| Compound | Method | Unrelaxed work of separation [J/m²] |
|---|---|---|
| 1L-Sb2Te3 contacted by NiAl(110) | ML-r²SCAN+rVV10 | 1.02 |
| 1L-SnO contacted by PdBi2 | ML-r²SCAN+rVV10 | 0.25 |
| 1L-ZrS3 contacted by TaS2 | ML-r²SCAN+rVV10 | 0.28 |
| 1L-PdSe2 contacted by TaSe2 | ML-r²SCAN+rVV10 | 0.29 |
| 1L-PdS2 contacted by Ni(110) | ML-r²SCAN+rVV10 | 2.57 |
| 1L-SnO contacted by Cu(110) | ML-r²SCAN+rVV10 | 1.23 |
| 1L-SnS contacted by W(110) | ML-r²SCAN+rVV10 | 3.77 |
| 1L-α-In2Se3 (octahedral In down) contacted by TiN(100) | ML-r²SCAN+rVV10 | 1.04 |